These calculated values have been blurred a little, so none is exact

approximate r2SCAN run on tetragonal SrTiO3 in I4/mcm, vanadium diffusing interstitially, tetragonal, q=+5 finished: migration barrier (in all three dimensions) = 2.39 eV
approximate r2SCAN run on hexagonal boron nitride in P6₃/mmc, No. 194, interstitial vanadium diffusion, hexagonal, 2+ charge state, unpaired electrons: 3 finished: migration energy barrier Em parallel to the (0 0 1) plane = 1.29 eV
approximate HSE06 run on ZnS in F-43m, F migration by the interstitial mechanism, zinc-blende, charge -1 finished: migration barrier (in all three dimensions) = 1.34 eV
approximate HSE06 run on YF3 in Pnma, Au interstitial carrying total charge -1, orthorhombic finished: hopping barrier for long-range diffusion (in all three dimensions) = 0.92 eV
approximate r2SCAN run on zinc-blende InP, interstitially diffusing Ca, q = +2 finished: long-range migration barrier (in all three dimensions) = 1.16 eV
approximate r2SCAN run on wurtzite AlN, Sb_i with charge -1 (remark: r2SCAN's barrier changed by +0.52 eV from the smaller supercell to the larger, so it may not be converged in the cell's size) finished: migration barrier (within the (0 0 1) plane) = 1.85 eV